# Predictions of a model fitted to DFT for possibly hypothetical materials (not simulated directly)

crystal  space group  functional  volume [Å³/atom]
K2CeBiSe4  P2/m  ML-r2SCAN+rVV10  30.6
Sn3TeS2  P-3m1  ML-r2SCAN+rVV10  26.5